Surrogate-model predictions

C-type Y2O3, (Ge_Y–Cl_O) defect complex; ML-estimated HSE06 (remark: shallow levels aren't counted); (-1/-2) thermodynamic transition level above the valence band edge 4.9 eV
alpha-quartz GeO2 (No. 152), (Ni_Ge–La_Ge) defect complex; surrogate HSE06; association energy for La_Ge•• + Ni_Ge× -> (La_Ge-Ni_Ge)•• (energy released on pairing) 1.33 eV
rutile TiO2, (V_Ti–Cl_O) defect complex; ML-estimated HSE06 (remark: shallow levels aren't counted); (+1/0) thermodynamic transition level above the valence band edge 1.23 eV
α-quartz SiO2 (No. 154), (C_i–V_O) defect complex; estimated HSE06 (remark: shallow levels aren't counted); (+3/+2) thermodynamic transition level above the valence band edge 0.09 eV
w-AlN, (Sc_Al–Mn_Al) defect complex; ML-estimated HSE06 (remark: shallow levels aren't counted); (+1/0) thermodynamic transition level above the valence band edge 1.3 eV
cubic Sc2O3, (Cu_i–Co_i) defect complex; ML-HSE06 (remark: shallow levels aren't counted); (+2/+1) thermodynamic transition level below the conduction band edge 1.24 eV
hexagonal La2O3 (No. 164), (N_O–C_O) defect complex; ML-predicted HSE06; association energy for C_O•••••• + N_O• -> (C_O-N_O)••••••• (energy released on pairing) 0.48 eV
BeO (P63mc), Zr migration by the interstitial mechanism, wurtzite, charge +2; ML-r2SCAN; migration barrier 1.84 eV
2H-WSe2, (Sn_W–Cl_Se) defect complex; ML-predicted HSE06; association energy for Fermi energy at mid-gap (energy released on pairing) 1.35 eV
monoclinic ZrO2, (Si_Zr–Be_Zr) defect complex; ML-estimated HSE06 (remark: shallow levels aren't counted); (+1/0) thermodynamic transition level above the valence band edge 0.81 eV
cubic CeO2, Mn on Ce's site next to Mn on Ce's site; ML-predicted HSE06; association energy for Mn_Ce• + Mn_Ce• -> (Mn_Ce-Mn_Ce)•• (energy released on pairing) 0.39 eV
4H-SiC (No. 186), interstitial Mn diffusion, 1+ charge state; ML-r2SCAN; migration barrier 3.34 eV
rhombohedral LaAlO3 (R-3c), F on O's site next to Ti on La's site; surrogate HSE06 (remark: shallow levels aren't counted); (+1/0) thermodynamic transition level above the valence band edge 4.37 eV
zinc-blende GaAs (F-43m), Sr on Ga's site next to Zn on Ga's site; surrogate HSE06; association energy for Fermi energy at the conduction band edge (energy released on pairing) -0.23 eV
α-Al2O3 (R-3c), Y on Al's site next to interstitial vanadium (V, which isn't a vacancy); ML-predicted HSE06; association energy for Y_Al× + vanadium_i•• -> (Y_Al-vanadium_i)•• (energy released on pairing) 0.24 eV
monoclinic HfO2 (No. 14), (Na_i–Ta_Hf) defect complex; ML-HSE06; association energy for neutral defects (energy released on pairing) 0.89 eV
diamond cubic Si (No. 227), (C_i–Ti_Si) defect complex; ML-estimated HSE06; association energy for Ti_Si× + C_i× -> (Ti_Si-C_i)× (energy released on pairing) 0.71 eV
InGaZnO4 (No. 10), (Mg_Ga–B_Ga) defect complex, atomically ordered alloy; estimated HSE06; association energy for B_Ga× + Mg_Ga′ -> (B_Ga-Mg_Ga)′ (energy released on pairing) 0.17 eV
rhombohedral LiTaO3 (No. 161), interstitial In diffusion, 1+ charge state; surrogate r2SCAN; migration barrier 1.16 eV
tetragonal SrTiO3 (No. 140), (Mo_Ti–Fe_Sr) defect complex; ML-HSE06; association energy for Fe_Sr• + Mo_Ti•• -> (Fe_Sr-Mo_Ti)••• (energy released on pairing) -0.01 eV
HfSiO4 (No. 141), (W_Si–Sn_Si) defect complex; surrogate HSE06; association energy for Sn_Si× + W_Si× -> (Sn_Si-W_Si)× (energy released on pairing) 0.08 eV
rutile SnO2 (No. 136), (K_i–C_O) defect complex; ML-estimated HSE06 (remark: shallow levels aren't counted); (+7/+5) thermodynamic transition level above the valence band edge 0.88 eV
diamond-cubic Ge (No. 227), V_Ge-mediated W_Ge diffusion, neutral charge state; estimated r2SCAN; migration barrier 1.86 eV
zinc-blende ZnS (No. 216), interstitial Ge diffusion, 2+ charge state; surrogate HSE06; migration barrier 1.06 eV
sinoite (Si2N2O), (Ta_Si–Al_Si) defect complex; ML-estimated HSE06; association energy for Fermi energy at the valence band edge (energy released on pairing) 0.3 eV
β-Si3N4, (S_N–Na_Si) defect complex; ML-estimated HSE06; association energy for Na_Si′′′ + S_N• -> (Na_Si-S_N)′′ (energy released on pairing) 2.72 eV
zinc-blende CdTe (No. 216), interstitial Mn diffusion, 3+ charge state; estimated HSE06; migration barrier 0.76 eV
zinc-blende Si0.5Ge0.5, (Na_i–O_Si) defect complex, atomically ordered alloy; ML-HSE06; association energy for O_Si× + Na_i• -> (O_Si-Na_i)• (energy released on pairing) 0.78 eV
hexagonal GaN, (Li_i–Ni_Ga) defect complex; ML-predicted HSE06; association energy for neutral defects (energy released on pairing) 2.96 eV
zinc-blende BAs (No. 216), interstitial Sb diffusion, 1+ charge state; estimated r2SCAN; migration barrier 1.67 eV
zinc-blende GaSb (No. 216), (V_Ga–N_Sb) defect complex; ML-HSE06; association energy for N_Sb× + V_Ga′ -> (N_Sb-V_Ga)′ (energy released on pairing) 0.36 eV
monoclinic Ga2O3, (Ga_i–Li_Ga) defect complex; ML-HSE06; association energy for neutral defects (energy released on pairing) 8.34 eV